Surrogate-model predictions

ML-r2SCAN+rVV10 gives Ir(111)/MgGa2O4(001) (remark: this method failed a lab check: a work of adhesion's change between two substrates) a work of separation of 1.1 J/m².